None of the values below was calculated or measured; each is a machine-learned estimate of what the named method would yield. Some random noise has been added.

In the case of an overlayer of Ag (111) on W-terminated tungsten carbide-type WC (0001) with 0.43 ML of carbon at the buried interface (remark: this method has passed no lab check, and failed one on pairs that react), the relaxed separation energy per unit area from estimated r2SCAN+rVV10 is 2.5 J m⁻².
The estimated r2SCAN value of the film-substrate work of separation (including relaxation, with the impurity remaining on the surface where it is more stable) for CuAl2-type Ta₂Si (112) covered first with titanium impurities at 5.0e14 cm⁻² and then with Ba (110) (remark: not checked against measurements) is about 1.2 J m⁻².
With exchange and correlation described by estimated r2SCAN, the work of separation for Y (0001) on HfO₂ (210) (polar orthorhombic hafnia type) with an amount of hydrogen equivalent to 0.40 ML between them (remark: not checked against measurements) is 1.97 J m⁻².
Property: interfacial work of separation; system: a film of Os (0001) on MnP-type NiGe (111) with 1.2e15 sulfur atoms per square centimetre at the interface (remark: this method has passed no lab check, and failed one on pairs that react); estimated r2SCAN+rVV10 value: 1.03 J m⁻².
Within estimated r2SCAN+rVV10, the separation energy per unit area (after relaxation, impurity kept on the side that minimizes the energy) for the Ag (111)/Ti-terminated Mn5Si3-type Ti₅Si₃ (0001) boundary decorated with 12.5 atoms of nitrogen per square nanometre (remark: this method has passed no lab check, and failed one on pairs that react) comes to 1.14 J m⁻².
Based on estimated r2SCAN, the work of separation after relaxation for the interface between Cu (111) and rhombohedral MoB2-type MoB₂ (101̄4) containing 12.8 atoms of sulfur per square nanometre (remark: not checked against measurements) is estimated at 0.8 J m⁻².
